Surrogate-model predictions

surrogate r²SCAN+rVV10 run on NdCd (110)/SrPd2 (100) interface finished: ideal work of separation = 2.35 J/m^2
surrogate r²SCAN+rVV10 run on Ti2AlC (0001)/HfMo2 (111) interface finished: ideal work of separation = 5.46 J/m^2
surrogate r²SCAN+rVV10 run on Pnnm Zr2Se(100) on P42/nmc HfO2(100) (remark: this method failed a lab check: work of separation) finished: ideal work of separation = 1.41 J/m^2
surrogate r²SCAN+rVV10 run on SrHg (110)/δ-NbN (100) interface finished: ideal work of separation = 1.29 J/m^2
surrogate r²SCAN+rVV10 run on Ba (110) on a W2C (101) substrate (remark: this method has passed no lab check, and failed one on pairs that react) finished: ideal work of separation = 2.19 J/m^2
surrogate r²SCAN+rVV10 run on I4/mmm MoSi2(001) on P213 FeSi(110) (remark: this method failed a lab check: work of separation) finished: ideal work of separation = 3.53 J/m^2
surrogate r²SCAN+rVV10 run on BaAg2 (011)/AlNbO4 (110) interface (remark: this method failed a lab check: work of separation) finished: ideal work of separation = 0.99 J/m^2
surrogate r²SCAN+rVV10 run on Fe4N (111)/Ru (10-10) interface finished: ideal work of separation = 5.17 J/m^2
surrogate r²SCAN+rVV10 run on Cmce CoGe2(201) on Fd-3m LaPt2(110) finished: ideal work of separation = 2.71 J/m^2
surrogate r²SCAN+rVV10 run on Nb3Ge (100)/ZrSi2 (010) interface finished: ideal work of separation = 4.52 J/m^2
surrogate r²SCAN+rVV10 run on HfSi2 (010)/NdZn (111) interface finished: ideal work of separation = 2.97 J/m^2
surrogate r²SCAN+rVV10 run on NbRu (111)/RuSi (110) interface (remark: this method failed a lab check: work of separation) finished: ideal work of separation = 4.88 J/m^2